Approximate values: calculated results with some random noise added.

For the Ev(film) - Ev(substrate) of rhombohedral Sb2Te3(0001) grown on orthorhombic ZnSb(001), approximate r2SCAN+rVV10 with HSE06 band edges yields about -0.63 eV.
If approximate r2SCAN+rVV10 with HSE06 band edges is used for R-3m Bi2Te3(0001) on Pmn21 Cu3PSe4(010), the resulting Ec(film) - Ec(substrate) is -1.41 eV.
Property: charge-state transition level (0/-1) under the CBM; system: Sc on Si's site next to a vacancy of Si in 4H-SiC (P63mc) (remark: Sc_Si–v_Si(0) can rearrange into a lower defect; the host may rearrange around Sc_Si–v_Si(0); Sc_Si–v_Si(-1) can rearrange into a lower defect; Sc_Si–v_Si can rearrange into a lower defect); approximate hybrid DFT (HSE06) value: about 1.64 eV.
For the charge-state transition level (-1/-2) referenced to the VBM for the Ti-B pair (Ti(Mg)–B(Mg)) in MgO (magnesium monoxide) (remark: B_Mg–Ti_Mg(-2) has rearranged away from the named sites; the host may rearrange around B_Mg–Ti_Mg(-2); some electrons of B_Mg–Ti_Mg(-2) may be the host's own; B_Mg–Ti_Mg can rearrange into a lower defect), the approximate PBE0 value is 6.65 eV.
Applied to the H-Al pair (H(i)–Al(Si)) in zircon-type hafnium(IV) silicate, approximate hybrid DFT (HSE06) gives the association energy for Fermi energy at mid-gap (energy cost of separating the pair) as about 0.9 eV.
Note that the approximate DFT (r2SCAN) grain boundary segregation free energy for Al in hcp Co at 800 K is about -0.09 eV.
If approximate DFT (r2SCAN) is used for vacancy-mediated Be diffusion on the Al sublattice in AlN (aluminium nitride) (-4 charge state) (remark: The guest and the vacancy have formal charges of one sign, so they may repel, and be kept together only by the definition), the resulting migration barrier ΔEm in all three dimensions (upper limit) is 2.65 eV.
